Properties predicted by machine learning for materials that may not exist.

When a HfRh contact on Si (001), with interfacial Ti is calculated with ML-r²SCAN, the interface energy is 0.11 J/m².
When a thallium-on-sodium antisite (Tl_Na) in Cs2NaTlSb2 (cesium sodium thallium antimonide) in Ibam (at the allowed chemical potentials that minimize its formation energy) is calculated with ML-r2SCAN+rVV10 with HSE06 band edges (remark: further charges may be stable), the formation energy with Fermi level in mid gap is 0.37 eV.